Neural-network predictions for known or invented materials:

With ML-r2SCAN, from the Fermi surface, we obtain for the Ca-Cu-Ga-Al compound CaCu2GaAl in P4/nmm, No. 129 a directionally averaged Drude plasma energy of 6.01 eV.
Calculations on the yttrium rhodium zinc germanide YRh4ZnGe2 in P4/mmm, No. 123 with ML-r2SCAN yield a plasma frequency of 3.78 eV.
Calculations on the scandium nickel carbide Sc2NiC in P63/mmc, No. 194 with ML-r2SCAN yield a ħω_p (r²SCAN) of 2.67 eV.
With ML-r2SCAN, we obtain for the Mg-Ti-Mn compound MgTi2Mn2 in P4/mbm, No. 127 a plasma frequency of 2.74 eV.
With ML-r2SCAN, we obtain for Ti6C2O3N in C2/m, No. 12 a plasma frequency of 4.24 eV.
Calculations on Ba3Au4Ga2 in C2/m with ML-r2SCAN yield a plasma frequency of 3.05 eV.
Calculations on the Sr-Al-Zn-Pd compound Sr3AlZn2Pd in Immm, No. 71 with ML-r2SCAN yield a plasma frequency of 3.24 eV.
With ML-r2SCAN, we obtain for Ni3GeAs in Cm, No. 8 a plasma frequency of 4.13 eV.
With ML-r2SCAN, we obtain for the iron iridium indium silicide Fe4Ir2InSi in P-4m2, No. 115 a plasma frequency of 4.77 eV.
Calculations on the Ni-Ru-Ir compound NiRuIr6 in C2/m, No. 12 with ML-r2SCAN yield a plasma frequency of 4.91 eV.
With ML-r2SCAN, we obtain for the titanium nickel silicide Ti2Ni9Si in R-3m, No. 166 a plasma frequency of 1.92 eV.
Calculations on the Sc-Pd-Al compound Sc3Pd4Al4 in Immm, No. 71 with ML-r2SCAN yield a plasma frequency of 3.83 eV.
With ML-r2SCAN, we obtain for the V-Cr-Rh compound V5Cr4Rh in P4/nbm, No. 125 a plasma frequency of 4.14 eV.
With ML-r2SCAN, we obtain for the Ba-Pt-Ga compound Ba4PtGa3 in P4/mmm, No. 123 a plasma frequency of 3.53 eV.
With ML-r2SCAN, we obtain for the V-Fe-Bi-Pt compound V8Fe7BiPt16 in P2, No. 3 a plasma frequency of 2.56 eV.
Calculations on the Sr-Pt-Ni-Zn compound Sr2PtNiZn in P21/m, No. 11 with ML-r2SCAN yield a plasma frequency of 3.07 eV.
Calculations on the Ti-V-Pd compound Ti5VPd4 in P4/mmm, No. 123 with ML-r2SCAN yield a plasma frequency of 3.39 eV.
With ML-r2SCAN, we obtain for the La-Pd-In compound La2PdIn in Imma, No. 74 a plasma frequency of 3.18 eV.
With ML-r2SCAN, from the Fermi surface, we obtain for TePd6Se3 in R32, No. 155 a directionally averaged Drude plasma energy of 3.02 eV.
With ML-r2SCAN+rVV10, we obtain for Hg3Sb2As4 in C2/c, No. 15 a plasma frequency of 1.76 eV.
With ML-r2SCAN, we obtain for the strontium manganese rhodium germanide Sr2MnRh3Ge4 in P-4m2, No. 115 a plasma frequency of 3.41 eV.
With ML-r2SCAN, we obtain for the manganese niobium cobalt telluride MnNb2CoTe10 in Pm, No. 6 a plasma frequency of 1.71 eV.
Calculations on Cu3Ir in C2/m with ML-r2SCAN yield a plasma frequency of 5.35 eV.
Calculations on the titanium thallium chromium sulfide Ti8Tl2Cr3S3 in P-42m, No. 111 with ML-r2SCAN yield a plasma frequency of 1.87 eV.
With ML-r2SCAN, we obtain for VSiGeW in C2/c, No. 15 a plasma frequency of 3.14 eV.
Calculations on ZrAu3Pd12 in P4/mmm with ML-r2SCAN yield a plasma frequency of 4.12 eV.
Calculations on the Ti-Ta-Re compound TiTa6Re5 in Cmmm, No. 65 with ML-r2SCAN+rVV10 yield a plasma frequency of 4.87 eV.
With ML-r2SCAN, we obtain for the Sc-Ir-Ag compound Sc5IrAg4 in P4/mmm, No. 123 a plasma frequency of 4.76 eV.
With ML-r2SCAN, we obtain for the calcium copper germanide Ca3CuGe3 in C2/m, No. 12 a plasma frequency of 2.57 eV.
With ML-r2SCAN, we obtain for Cu3PS4 (copper(I) tetrathiophosphate) in P-43m, No. 215 a plasma frequency of 1.40 eV.
Calculations on the Mn-Fe-W compound Mn3FeW12 in P4/mmm, No. 123 with ML-r2SCAN yield a plasma frequency of 4.03 eV.
Calculations on the Zr-Mo-Al compound Zr2MoAl in P4/mmm, No. 123 with ML-r2SCAN yield a plasma frequency of 4.21 eV.